Output of a DFT surrogate for possibly hypothetical materials (not simulated directly)

| formula | space group | functional | surface energy [J/m2] |
|---|---|---|---|
| (11-20) Tl4CdAs4S surface | R3m | ML-r²SCAN+rVV10 | 0.46 |